Surrogate-model predictions

4H-carborundum, pair made of C-site B and Si-site Cu (B_C–Cu_Si) by ML-HSE06 (remark: shallow levels aren't counted) => E(+/0) - E_VBM 0.17 eV